Machine-learning estimates, not calculations

| compound | theory | remark | ideal work of separation [J/m^2] |
|---|---|---|---|
| Pm-3m Cu3Au (110) grown on R-3m LaCuO2 (01-12) | estimated r2SCAN+rVV10 | this method failed a lab check: work of separation | 1.3 |
| P6_3/mmc MoTe2 (0001) grown on P2_1/c NdPO4 (001) | estimated r2SCAN+rVV10 | - | 0.3 |
| P6/mmm ThIr5 (10-10) grown on Fddd TiGe2 (010) | estimated r2SCAN+rVV10 | - | 3.7 |
| Pnma BiCuS2(100) on Fm-3m SrF2(111) | estimated r2SCAN+rVV10 | - | 0.4 |
| Pm-3m ScPd3(100) on Pnma BaH2(001) | estimated r2SCAN+rVV10 | this method failed a lab check: work of separation | 1.7 |
| K (110)/C54-type TiSi2 (111) interface | estimated r2SCAN+rVV10 | this method has passed no lab check, and failed one on pairs that react | 1 |
| Fd-3m LaMg2 (111) grown on I4/mcm CuAl2 (110) | estimated r2SCAN+rVV10 | - | 2.3 |
| Pm-3n V3Si (100) grown on P6_3/mmc BaNiO3 (11-20) | estimated r2SCAN+rVV10 | this method failed a lab check: work of separation | 4.5 |
| Pm-3m Pd3Sn(100) on Im-3m Ir3Ge7(100) | estimated r2SCAN+rVV10 | - | 3.3 |
| Fm-3m Rh2P (111) grown on Fm-3m ZrN (100) | estimated r2SCAN+rVV10 | - | 2.6 |
| F-43m YPtSb (110) grown on P2_1/m HfSe3 (001) | estimated r2SCAN+rVV10 | - | 1 |
| P6_3/mcm Ti5Si3 (10-10) grown on Pm-3m YAg (100) | estimated r2SCAN+rVV10 | - | 2.9 |